Approximate values from a learned model

Compound & Space group & Method & Largest clamped film e31f [C/m²] \\
\hline
BiCs$_3$S$_3$ & P2$_1$3 & ML-r2SCAN+rVV10 and r2SCAN & 0.053 \\
Cu$_2$Gd$_2$S$_5$ & Pna2$_1$ & ML-r2SCAN and HSE06 & 0.172 \\